# Surrogate-model predictions for possibly hypothetical materials (not first-principles results)

Compound	Space group	System	Theory	Remark	Result
As2Te15	C2/c	As on Te's site	an ML model of the study of a defect (r2SCAN+rVV10, against HSE06's band edges)	further charges may be stable	ΔHf of the defect at EF = E_VBM + Eg/2 in its most favorable growth limit 0.16 eV
monoclinic SrMgP3O2N5	P21/c, no. 14	sodium atom occupying a strontium lattice site (Na_Sr), at the allowed chemical potentials that minimize its formation energy	ML-r2SCAN with HSE06 band edges	further charges may be stable	defect formation energy E^f for a mid-gap Fermi level 0.07 eV
monoclinic Na3Np2TiS6	C2/m, no. 12	hydrogen at an interstitial site (H_i), at the allowed chemical potentials that minimize its formation energy	ML-r2SCAN with HSE06 band edges	further charges may be stable	defect formation energy E^f for a mid-gap Fermi level 1.25 eV
monoclinic Ag2CdGeTe3Se	Cm, no. 8	ruthenium at an interstitial site (Ru_i)	an ML model of the study of a defect (r2SCAN+rVV10, against HSE06's band edges)	further charges may be stable	ΔHf of the defect at EF = E_VBM + Eg/2 in its most favorable growth limit 2.90 eV
orthorhombic SnZnN2	Pna21	K incorporated on the Zn sublattice	an ML model of the study of a defect (r2SCAN, against HSE06's band edges, with one trapped carrier's self-interaction removed)	further charges may be stable	ΔHf of the defect at EF = E_VBM + Eg/2 in its most favorable growth limit 5.00 eV
monoclinic Ba3In2As4	C2/c, no. 15	carbon atom occupying an arsenic lattice site (C_As), at the allowed chemical potentials that minimize its formation energy	ML-r2SCAN+rVV10 with HSE06 band edges	further charges may be stable	defect formation energy E^f for a mid-gap Fermi level 3.08 eV
rhombohedral iridium trifluoride	R-3c, no. 167	antimony atom occupying a fluorine lattice site (Sb_F), at the allowed chemical potentials that minimize its formation energy	ML-r2SCAN with HSE06 band edges	further charges may be stable	defect formation energy E^f for a mid-gap Fermi level 2.93 eV
cubic ZnBe3Se4	P-43m, no. 215	aluminum atom occupying a zinc lattice site (Al_Zn), at the allowed chemical potentials that minimize its formation energy	ML-r2SCAN with HSE06 band edges	further charges may be stable	defect formation energy E^f for a mid-gap Fermi level 0.15 eV
monoclinic ordered Ga0.875Al0.125N	Cm, no. 8	vacancy on the aluminum sublattice (V_Al), at the allowed chemical potentials that minimize its formation energy	ML-r2SCAN with HSE06 band edges	further charges may be stable	defect formation energy E^f for a mid-gap Fermi level 7.23 eV
orthorhombic Li6NBr3	Ibca, no. 73	phosphorus atom occupying a nitrogen lattice site (P_N), at the allowed chemical potentials that minimize its formation energy	ML-r2SCAN with HSE06 band edges	further charges may be stable	defect formation energy E^f for a mid-gap Fermi level 1.09 eV
trigonal InGeTe3	P-31m, no. 162	gallium atom occupying a tellurium lattice site (Ga_Te), at the allowed chemical potentials that minimize its formation energy	ML-r2SCAN+rVV10 with HSE06 band edges	further charges may be stable	defect formation energy E^f for a mid-gap Fermi level 1.81 eV
monoclinic ZnGeAsP	Cc, no. 9	carbon atom occupying a phosphorus lattice site (C_P), at the allowed chemical potentials that minimize its formation energy	ML-r2SCAN with HSE06 band edges	further charges may be stable	defect formation energy E^f for a mid-gap Fermi level 1.73 eV
orthorhombic SrB2S4	Cccm, no. 66	potassium atom occupying a strontium lattice site (K_Sr)	an ML model of the study of a defect (r2SCAN, against HSE06's band edges)	further charges may be stable	ΔHf of the defect at EF = E_VBM + Eg/2 in its most favorable growth limit -0.05 eV
tetragonal palladium sulfide	P42/m, no. 84	hydrogen at an interstitial site (H_i)	an ML model of the study of a defect (r2SCAN, against HSE06's band edges)	further charges may be stable	ΔHf of the defect at EF = E_VBM + Eg/2 in its most favorable growth limit 0.31 eV
monoclinic Cu3Ga3Te4Se2	C2, no. 5	yttrium atom occupying a copper lattice site (Y_Cu), at the allowed chemical potentials that minimize its formation energy	ML-r2SCAN+rVV10 with HSE06 band edges	further charges may be stable	defect formation energy E^f for a mid-gap Fermi level 2.88 eV
triclinic calcium magnesium pyrophosphate	P-1, no. 2	fluorine atom occupying an oxygen lattice site (F_O), at the allowed chemical potentials that minimize its formation energy	ML-r2SCAN with HSE06 band edges	further charges may be stable	defect formation energy E^f for a mid-gap Fermi level 1.07 eV
monoclinic gallium telluride	C2/m, no. 12	copper at an interstitial site (Cu_i)	an ML model of the study of a defect (r2SCAN+rVV10, against HSE06's band edges)	further charges may be stable	ΔHf of the defect at EF = E_VBM + Eg/2 in its most favorable growth limit 1.27 eV
cubic strontium sulfide	Fm-3m, no. 225	oxygen atom occupying a sulfur lattice site (O_S), at the allowed chemical potentials that minimize its formation energy	ML-r2SCAN+rVV10 with HSE06 band edges	further charges may be stable	defect formation energy E^f for a mid-gap Fermi level 0.95 eV
hexagonal Al4SiC4	P63mc, no. 186	rhodium at an interstitial site (Rh_i)	an ML model of the study of a defect (r2SCAN, against HSE06's band edges)	further charges may be stable	ΔHf of the defect at EF = E_VBM + Eg/2 in its most favorable growth limit 5.18 eV
monoclinic SnBaS3	P21/c, no. 14	barium-on-tin antisite (Ba_Sn), at the allowed chemical potentials that minimize its formation energy	ML-r2SCAN+rVV10 with HSE06 band edges	further charges may be stable	defect formation energy E^f for a mid-gap Fermi level 2.46 eV
orthorhombic Au2MgSiS4	Pmn21, no. 31	magnesium-on-gold antisite (Mg_Au), at the allowed chemical potentials that minimize its formation energy	ML-r2SCAN with HSE06 band edges	further charges may be stable	defect formation energy E^f for a mid-gap Fermi level 1.15 eV
rhombohedral tin disulfide	R-3m, no. 166	phosphorus atom occupying a sulfur lattice site (P_S), at the allowed chemical potentials that minimize its formation energy	ML-r2SCAN+rVV10 with HSE06 band edges	further charges may be stable	defect formation energy E^f for a mid-gap Fermi level 1.67 eV
Cd2TeSe	P-4m2	P on Se's site	an ML model of the study of a defect (r2SCAN+rVV10, against HSE06's band edges, with one trapped carrier's self-interaction removed)	further charges may be stable	ΔHf of the defect at EF = E_VBM + Eg/2 in its most favorable growth limit 0.72 eV
tetragonal ordered Mg0.5Hg0.5Te	P-4m2, no. 115	vacancy on the magnesium sublattice (V_Mg), at the allowed chemical potentials that minimize its formation energy	ML-r2SCAN+rVV10 with HSE06 band edges	further charges may be stable	defect formation energy E^f for a mid-gap Fermi level 1.28 eV
cubic ordered AlSb0.25P0.75	P-43m, no. 215	antimony-on-aluminum antisite (Sb_Al), at the allowed chemical potentials that minimize its formation energy	ML-r2SCAN with HSE06 band edges	further charges may be stable	defect formation energy E^f for a mid-gap Fermi level 1.61 eV
BaY2O4	Pnma	interstitial H, in the growth that favours it most	ML-r2SCAN with HSE06 band edges	further charges may be stable	defect formation energy E^f for a mid-gap Fermi level 0.59 eV
tetragonal cadmium diphosphide	P43212, no. 96	carbon atom occupying a phosphorus lattice site (C_P)	an ML model of the study of a defect (r2SCAN, against HSE06's band edges)	further charges may be stable	ΔHf of the defect at EF = E_VBM + Eg/2 in its most favorable growth limit 2.16 eV
monoclinic ordered Sc0.25Al0.75N	Cm, no. 8	sulfur atom occupying an aluminum lattice site (S_Al)	an ML model of the study of a defect (r2SCAN, against HSE06's band edges)	further charges may be stable	ΔHf of the defect at EF = E_VBM + Eg/2 in its most favorable growth limit 5.43 eV
monoclinic Ca2OSe	Cm, no. 8	interstitial oxygen (O_i), at the allowed chemical potentials that minimize its formation energy	ML-r2SCAN+rVV10 with HSE06 band edges	further charges may be stable	defect formation energy E^f for a mid-gap Fermi level 1.29 eV
monoclinic ordered ZnTe0.5S0.5	Cm, no. 8	hydrogen at an interstitial site (H_i), at the allowed chemical potentials that minimize its formation energy	ML-r2SCAN with HSE06 band edges	further charges may be stable	defect formation energy E^f for a mid-gap Fermi level 1.99 eV
cubic aluminum arsenide	F-43m, no. 216	tellurium atom occupying an arsenic lattice site (Te_As), at the allowed chemical potentials that minimize its formation energy	ML-r2SCAN with HSE06 band edges	further charges may be stable	defect formation energy E^f for a mid-gap Fermi level 0.16 eV
orthorhombic ordered Ga0.2Al0.8Sb	Imm2, no. 44	strontium atom occupying an aluminum lattice site (Sr_Al), at the allowed chemical potentials that minimize its formation energy	ML-r2SCAN+rVV10 with HSE06 band edges	further charges may be stable	defect formation energy E^f for a mid-gap Fermi level 1.98 eV